Surrogate-model predictions

Crystal  Method  Remark  Work of separation [J/m²]
Fm-3m YB12(111) on Cmce Ba5Sb4(201)  ML-predicted r2SCAN+rVV10  this method failed a lab check: work of separation  1.68